Rough figures, taken from calculations and perturbed at random.

At the approximate HSE06+SOC level, the segregation energy relative to the bulk for P_i in the a-Ti₀.₃₃(Si,Ge)0.67 layer of a contact to Si₀.₅Ge₀.₅ (site 2, coordination 1 Ti + 3 Ge + 3 Si, sample 4) is about -0.7 eV.
Approximate r²SCAN (VASP, relaxed, cells: 2) puts the segregation energy relative to the bulk for B substituting for Si in plane 4 (site 1, 4 Si neighbors) at the a-Ti₀.₅₀Si₀.₅₀/Si interface, sample 1 at about -0.90 eV.
The table lists the approximate r²SCAN (VASP, relaxed, k points: 4) segregation energy relative to the bulk for Ga for Ge in plane 5 (site 3, with 1 Ge and 3 Si as neighbours) at a contact of amorphous Ti0.50(Si,Ge)0.50 on Si0.5Ge0.5, sample 4 as -0.1 eV.
The approximate r²SCAN (VASP, unrelaxed, k points: 2) functional places the segregation energy relative to the bulk for the As impurity occupying Si site 13 in the amorphous Ti₀.₅₀Si₀.₅₀ contact film on Si (sample 6, neighbouring atoms: 6 Ti and 2 Si) at -0.59 eV.
Turning to the Sb impurity occupying Si site 9 in the amorphous Mo₀.₃₃Si₀.₆₇ contact film on Si (sample 2, neighbouring atoms: 6 Mo and 2 Si), the approximate HSE06+SOC segregation energy relative to the bulk amounts to 0.4 eV.
Property: segregation energy relative to the bulk; system: As for Ge in the film (site 1, with 1 Ti, 3 Ge and 1 Si as neighbours) at a contact of amorphous Ti0.50(Si,Ge)0.50 on Si0.5Ge0.5, sample 1; approximate r²SCAN (VASP, relaxed) value: -0.41 eV.
Approximate r²SCAN (VASP, relaxed, force limit: 0.015, k points: 4) puts the segregation energy relative to the bulk for S for Si in the film (site 1, with 4 Ti and 1 Si as neighbours) at a contact of amorphous Ti0.50Si0.50 on Si, sample 1 at about -2.53 eV.
Note that the approximate r²SCAN (VASP, relaxed) segregation energy relative to the bulk for the Se impurity occupying Si site 8 in the amorphous Ti₀.₅₀Si₀.₅₀ contact film on Si (sample 11, neighbouring atoms: 7 Ti and 2 Si) is about -0.8 eV.
Checked the approximate r²SCAN (Ansatz, unrelaxed, k points: 4) segregation energy relative to the bulk for B-doped a-Ti₀.₅₀Si₀.₅₀/Si contact sample 14 (dopant on Si site 4, layer 2, coordination: 3 Ti + 3 Si) and got -0.57 eV.
When In substituting for Si in plane 1 (site 1, 4 Si neighbors) at the a-Ti₀.₅₀Si₀.₅₀/Si interface, wide sample 7 is treated with approximate r²SCAN (VASP, unrelaxed, spin orbit: False), the segregation energy relative to the bulk is about -1.16 eV.
With approximate HSE06+SOC, the segregation energy relative to the bulk for P for Ge in plane 3 (site 3, with 3 Ge and 1 Si as neighbours) at a contact of amorphous Ti0.33(Si,Ge)0.67 on Si0.5Ge0.5, sample 3 is about -0.17 eV.
If you need the segregation energy relative to the bulk for an amorphous Ti₀.₅₀Si₀.₅₀ contact on Si (wide sample 6) with In in place of the Si atom at site 10 in the film (adjacent to 5 Ti and 3 Si), approximate HSE06 (Ansatz, unrelaxed, spin orbit: False) gives -0.75 eV.
Density functional theory with approximate r²SCAN (VASP, relaxed) puts the segregation energy relative to the bulk for the B impurity occupying Si site 2 in the amorphous Ti₀.₅₀Si₀.₅₀ contact film on Si (sample 3, neighbouring atoms: 4 Ti and 4 Si) at -0.3 eV.
Note on In for Ge in the film (site 15, with 5 Ti, 2 Ge and 2 Si as neighbours) at a contact of amorphous Ti0.50(Si,Ge)0.50 on Si0.5Ge0.5, wide sample 4: segregation energy relative to the bulk with approximate r²SCAN (VASP, unrelaxed, cutoff ev: 420, datasets: semicore, spin orbit: False) is 0.1 eV.
